- amorphous Cu oxynitride with 8% N: ML-r²SCAN with HSE06's shift (remark: a learned potential made the glass; this method failed a lab check) estimated Tauc optical gap 2.96 eV
- amorphous Ge38Se57Y5: ML-r²SCAN with HSE06's shift (remark: a learned potential made the glass; this method failed a lab check) estimated Tauc optical gap 1.34 eV
- amorphous Mg0.61W0.34Y0.05OxNy (N/(N+O) = 0.3): ML-r²SCAN with HSE06's shift (remark: a learned potential made the glass; this method failed a lab check) estimated Tauc optical gap 3.69 eV
- amorphous Ta0.58Zr0.3La0.12O2.23: ML-r²SCAN with HSE06's shift (remark: a learned potential made the glass; this method failed a lab check) estimated Tauc optical gap 4.82 eV
- amorphous La0.68B0.21Zr0.11OxNy (N/(N+O) = 0.31): ML-r²SCAN with HSE06's shift (remark: a learned potential made the glass; this method failed a lab check) estimated Tauc optical gap 3.38 eV
- amorphous W61Si32Zr7 oxynitride with 18% N: ML-r²SCAN with HSE06's shift (remark: a learned potential made the glass; this method failed a lab check) estimated Tauc optical gap 3.62 eV
- amorphous Ge43S18Sn21Te18: ML-r²SCAN with HSE06's shift (remark: a learned potential made the glass; this method failed a lab check) estimated Tauc optical gap 0.40 eV
- amorphous Li0.49Hf0.32Si0.14Ba0.05O1.215: ML-r²SCAN with HSE06's shift (remark: a learned potential made the glass; this method failed a lab check) estimated Tauc optical gap 5.73 eV
- amorphous Si0.59Al0.33Zn0.08O1.755: ML-r²SCAN with HSE06's shift (remark: a learned potential made the glass; this method failed a lab check) estimated Tauc optical gap 5.73 eV
- amorphous Hf0.4Te0.3Sc0.3O1.85: ML-r²SCAN with HSE06's shift (remark: a learned potential made the glass; this method failed a lab check) estimated Tauc optical gap 4.10 eV
- amorphous Mo47Zr22Al21Ti10 oxide: ML-r²SCAN with HSE06's shift (remark: a learned potential made the glass; this method failed a lab check) estimated Tauc optical gap 4.07 eV
- amorphous Hf0.5Si0.33Ta0.17O2.085: ML-r²SCAN with HSE06's shift (remark: a learned potential made the glass; this method failed a lab check) estimated Tauc optical gap 5.22 eV
- amorphous Y54Si46 oxide: ML-r²SCAN with HSE06's shift (remark: a learned potential made the glass; this method failed a lab check) estimated Tauc optical gap 6.18 eV
- amorphous Hf0.57Al0.26Ba0.17OxNy (N/(N+O) = 0.5): ML-r²SCAN with HSE06's shift (remark: a learned potential made the glass; this method failed a lab check) estimated Tauc optical gap 3.37 eV
- amorphous Si0.76Ca0.24OxNy (N/(N+O) = 0.19): ML-r²SCAN with HSE06's shift (remark: a learned potential made the glass; this method failed a lab check) estimated Tauc optical gap 5.77 eV
- amorphous Zr0.6Mg0.33Nb0.07O1.705: ML-r²SCAN with HSE06's shift (remark: a learned potential made the glass; this method failed a lab check) estimated Tauc optical gap 4.78 eV
- amorphous Hf0.73Zr0.16Lu0.11O1.945: ML-r²SCAN with HSE06's shift (remark: a learned potential made the glass; this method failed a lab check) estimated Tauc optical gap 5.36 eV
- amorphous Zr0.5Hf0.34La0.16O1.92: ML-r²SCAN with HSE06's shift (remark: a learned potential made the glass; this method failed a lab check) estimated Tauc optical gap 5.23 eV
- amorphous Pb11Se74Sn15: ML-r²SCAN with HSE06's shift (remark: a learned potential made the glass; this method failed a lab check) estimated Tauc optical gap 1.06 eV
- amorphous Si56Al44 oxynitride with 7% N: ML-r²SCAN with HSE06's shift (remark: a learned potential made the glass; this method failed a lab check) estimated Tauc optical gap 6.09 eV
- amorphous Se87Si13: ML-r²SCAN with HSE06's shift (remark: a learned potential made the glass; this method failed a lab check) estimated Tauc optical gap 1.61 eV
- non-crystalline Al$_{23.5}$Bi$_{7.1}$P$_{6.7}$O$_{62.7}$: ML-r²SCAN with HSE06's shift (remark: a learned potential made the glass; this method failed a lab check) estimated Tauc optical gap 4.60 eV
- amorphous Sb81Y12In7 oxynitride with 17% N: ML-r²SCAN with HSE06's shift (remark: a learned potential made the glass; this method failed a lab check) estimated Tauc optical gap 3.13 eV
- amorphous Si57Nb30Mg13 oxynitride with 29% N: ML-r²SCAN with HSE06's shift (remark: a learned potential made the glass; this method failed a lab check) estimated Tauc optical gap 3.63 eV
- amorphous Al0.49Zr0.3Mg0.21O1.545: ML-r²SCAN with HSE06's shift (remark: a learned potential made the glass; this method failed a lab check) estimated Tauc optical gap 5.51 eV
- amorphous Ti79Cu14La7 oxide: ML-r²SCAN with HSE06's shift (remark: a learned potential made the glass; this method failed a lab check) estimated Tauc optical gap 3.89 eV
- amorphous Te0.56Ta0.28Zr0.16O2.14: ML-r²SCAN with HSE06's shift (remark: a learned potential made the glass; this method failed a lab check) estimated Tauc optical gap 3.86 eV
- amorphous As37S13Se39Si11: ML-r²SCAN with HSE06's shift (remark: a learned potential made the glass; this method failed a lab check) estimated Tauc optical gap 1.71 eV
- amorphous In8S81Sb11: ML-r²SCAN with HSE06's shift (remark: a learned potential made the glass; this method failed a lab check) estimated Tauc optical gap 1.83 eV
- amorphous Hf19S37Se25Te19: ML-r²SCAN with HSE06's shift (remark: a learned potential made the glass; this method failed a lab check) estimated Tauc optical gap 1.33 eV
- amorphous Sb38P13Zr49: ML-r²SCAN with HSE06's shift (remark: a learned potential made the glass; this method failed a lab check) estimated Tauc optical gap 2.13 eV
- amorphous Ge4Se53Sn43: ML-r²SCAN with HSE06's shift (remark: a learned potential made the glass; this method failed a lab check) estimated Tauc optical gap 0.90 eV